{"compound": "amorphous scandium silicon oxynitride (Si/(Sc+Si) = 0.47, N/(N+O) = 0.28)", "method": "an ML model of a learned potential", "density [g/cm³]": 3.28}
{"compound": "MgSiSb₂", "space_group": "I-42d", "method": "ML-HSE06 with spin-orbit coupling where it matters, averaged at 300 K, over all directions", "mean hole mass in HSE06 [mₑ]": 0.287}
{"compound": "BaB₂S₃O₁₃", "space_group": "Pnma", "method": "ML-r2SCANh", "electronic permittivity": 2.43}
{"compound": "Sn₃Zr₅", "space_group": "Pnma", "system": "(010) surface", "method": "ML-r2SCAN+rVV10", "work function [eV]": 4.56}
{"compound": "Fe₄Al₅Ge₃C₃", "space_group": "P6₃/mmc", "system": "V_C×, at the C-rich extreme", "method": "ML-DFT-r2SCAN", "formation energy [eV]": 0.43}
{"compound": "Rb2MgGeTe4", "space_group": "Fddd", "system": "(012) surface", "method": "ML-r2SCAN+rVV10", "surface energy [J/m²]": 0.24}
{"compound": "UTa6Al3Ge3", "space_group": "Immm", "system": "(011) surface", "method": "ML-DFT-r2SCAN", "surface energy [J/m²]": 2.04}
{"compound": "Si0.125Ge0.875/Zn0.375Cd0.625S on Ge(001)", "method": "ML-HSE06+SOC", "remark": "this method failed a lab check", "electron barrier from the first layer into the second [eV]": -0.36}
{"compound": "AuCoPtS4", "space_group": "P21", "system": "at 300 K", "method": "ML-DFT-r2SCAN", "isotopically pure lattice thermal conductivity [W/(m K)]": 13.6}
{"compound": "Ti₆Al₂Zn₄CoGeBi₄", "space_group": "C2/m", "method": "ML-r2SCAN+rVV10", "formation energy [eV per atom]": -0.26}
{"compound": "GaSr/amorphous HfO₂ interface", "method": "ML-DFT-r2SCAN", "remark": "a learned potential made the glass", "unrelaxed work of separation [J/m²]": 2.27}
{"compound": "KGa2B2O6", "space_group": "P-1", "system": "interstitial H, in the growth that favours it most", "method": "ML-r2SCAN+rVV10 with HSE06 band edges", "remark": "further charges may be stable", "formation energy with Fermi level in mid gap [eV]": 1.25}
{"compound": "CdIn3Cu3Te6S", "space_group": "P21212", "system": "at 300 K", "method": "ML-DFT-r2SCAN", "isotopically pure lattice thermal conductivity [W/(m K)]": 3.6}
{"compound": "Hf₃InC₂", "space_group": "P6₃/mmc", "method": "ML-r2SCAN+rVV10", "bulk modulus [GPa]": 162}
{"compound": "amorphous Fe₀.₇₂B₀.₁₄N₀.₁₄", "method": "ML-DFT-r2SCAN", "remark": "a learned potential made the glass", "formation energy [eV/atom]": 0.01}
{"compound": "Ir₂NbTe₆", "space_group": "C2/m", "system": "(31-5) surface", "method": "ML-r2SCAN+rVV10", "work function [eV]": 4.94}
{"compound": "amorphous Ba₀.₂₂As₀.₁₇Sb₀.₃₆Se₀.₂₅", "method": "ML-r2SCAN with HSE06's shift", "remark": "a learned potential made the glass; this method failed a lab check", "predicted Tauc gap [eV]": 1.09}
{"compound": "Tb₅O₁₀Zr₂Br₃", "space_group": "C2/m", "method": "ML-DFT-r2SCAN", "remark": "without LO-TO splitting", "highest zone-center phonon [cm⁻¹]": 719}
{"compound": "CrCo₅Si₂OsPt₃", "space_group": "R3m", "method": "ML-DFT-r2SCAN", "bulk modulus [GPa]": 219}
{"compound": "Sc4CuSb", "space_group": "C2/c", "method": "ML-DFT-r2SCAN", "formation energy [eV per atom]": -0.46}
{"compound": "beta-Ca", "system": "Cu as a dilute alloying solute", "method": "ML-DFT-r2SCAN", "heat of solution from its element [eV]": 0.72}
{"compound": "BNSO₅F₂", "space_group": "P1", "method": "ML-DFT-r2SCAN", "remark": "without LO-TO splitting", "highest zone-center phonon [cm⁻¹]": 1653}
{"compound": "GeTeO₅", "space_group": "P-1", "system": "Ga_O", "method": "ML-r2SCAN with HSE06 band edges", "remark": "further charges may be stable", "transition level above valence band (+1/0) [eV]": 2.89}
{"compound": "Ta₁₆AgLi₁₅O₄₈", "space_group": "P-1", "method": "ML-DFT-r2SCAN", "electronic permittivity": 4.42}